These calculated values have been blurred a little, so none is exact

According to approximate HSE06, magnesium on the silicon site neighboring beryllium on the silicon site in 4H-SiC has a binding energy (energy cost of separating the pair) for neutral pair from neutral constituents of 1.3 eV.
At the approximate HSE06 level, an interstitial chromium atom neighboring gold at a substitutional site in c-Si shows a binding energy (energy cost of separating the pair) for Au_Si′ + Cr_i• → (Au_Si–Cr_i)× of 1.5 eV.
According to approximate r2SCAN, diffusion of titanium-site silver via titanium vacancies in TiC (#225) (rock-salt) (remark: The search reached its limit of time before it had tried every likely hop, so a lower path is likelier than usual; The C atoms round a vacancy of Ti can bond to each other in many ways, of which a search meets only some) has a migration barrier for 3D percolation of 5.47 eV.
According to approximate HSE06, silicon diffusing interstitially in CdTe (#216) (zinc-blende, doubly positive) has a migration barrier for 3D percolation of 0.57 eV.
According to approximate HSE06, S on O's site next to Sr on Hf's site in monoclinic HfO2 (P21/c) (remark: S_O–Sr_Hf(+4) may not be converged; the host may rearrange around Sr_Hf(0)) has a binding energy (energy cost of separating the pair) for S_O•••• + Sr_Hf× → (S_O–Sr_Hf)•••• of 3.88 eV.
According to approximate HSE06, F on N's site next to Sn on Ga's site in wurtzite GaN (P63mc) has a binding energy (energy cost of separating the pair) for F_N•• + Sn_Ga• → (F_N–Sn_Ga)••• of -1.27 eV.
At the approximate HSE06 level, a native oxygen interstitial neighboring carbon on the silicon site in low quartz (SiO2) (remark: C_Si–O_i(-2) is lower with its parts further apart) shows a charge-state transition level (0/2−) referenced to the VBM of 4.81 eV.
According to approximate HSE06, an oxygen vacancy neighboring an oxygen vacancy in cubic Y2O3 has a binding energy (energy cost of separating the pair) for V_O′ + V_O× → (V_O–V_O)′ of 0.13 eV.